These calculated values have been blurred a little, so none is exact

[approximate HSE06] β-gallium oxide (C2/m), (Ti_Ga + S_O) complex: Eb for neutral pair from neutral constituents (positive = bound) = -0.15 eV
[approximate HSE06] alpha-Al2O3 (R-3c), N on O's site next to Zn on Al's site: Eb for N_O′ + Zn_Al′ ⇌ (N_O–Zn_Al)′′ (positive = bound) = -0.46 eV
[approximate HSE06] ordered Hf₀.₅Zr₀.₅O₂ (Pc), (F_O + C_O) complex, compositionally ordered alloy: Eb for C_O•• + F_O• ⇌ (C_O–F_O)••• (positive = bound) = 0.03 eV
[approximate HSE06] cubic yttrium oxide, (Oᵢ + Zr_Y) complex: Eb for Zr_Y• + Oᵢ× ⇌ (Zr_Y–Oᵢ)• (positive = bound) = 0.07 eV
[approximate HSE06] wurtzite AlN (P63mc), Zn on Al's site next to a vacancy of Al (remark: Zn_Al–v_Al can rearrange into a lower defect; v_Al can rearrange into a lower defect): Eb for Zn_Al′ + V_Al′ ⇌ (Zn_Al–V_Al)′′ (positive = bound) = -0.09 eV
[approximate HSE06] m-zirconia, (V_O + Al_Zr) complex: Eb for neutral pair from neutral constituents (positive = bound) = 3.85 eV
[approximate HSE06] α-beryllium oxide, (V_Be + V_Be) complex (remark: v_Be–v_Be(-3) may not be converged; v_Be–v_Be can rearrange into a lower defect): Eb for V_Be′′ + V_Be′ ⇌ (V_Be–V_Be)′′′ (positive = bound) = -0.27 eV
[approximate HSE06] 4H-silicon carbide, (Nᵢ + Nᵢ) complex (remark: N_i can rearrange into a lower defect): Eb for neutral pair from neutral constituents (positive = bound) = 2.38 eV
[approximate HSE06] 2H-tungsten diselenide, (Hᵢ + V_W) complex: Eb for V_W′′ + Hᵢ× ⇌ (V_W–Hᵢ)′′ (positive = bound) = 1.77 eV
[approximate HSE06] baddeleyite-type hafnium oxide, (S_O + In_Hf) complex (remark: a level of In_Hf–S_O may be missing): Eb for In_Hf′ + S_O•• ⇌ (In_Hf–S_O)• (positive = bound) = 0.87 eV
[approximate HSE06] hafnon (hafnium silicate), (V_O + V_O) complex: Eb for V_O× + V_O• ⇌ (V_O–V_O)• (positive = bound) = 1.53 eV
[approximate HSE06] rhombohedral LaAlO3 (R-3c), Hf on Al's site next to Sr on La's site: Eb for Hf_Al• + Sr_La′ ⇌ (Hf_Al–Sr_La)× (positive = bound) = 0.18 eV